# A fitted model's guesses (not first-principles results)

We ran ML-r2SCAN+rVV10 and r2SCAN on InAlTe3 in Cc, monoclinic and found that its strongest infrared line is 289 cm-1.

We ran ML-r2SCAN+U on Ag2NiRuF8 in P2/m, monoclinic and found that its log moment slope with log volume is -0.02.

We ran ML-DFT-r2SCAN on Sb2BiNF in I-4m2 and found that its mean interband ε2 from 800 to 2500 nm is 13.6.

When Ir3C in R-3c, rhombohedral is calculated with ML-DFT-r2SCAN, the widest phonon gap is 273 cm-1.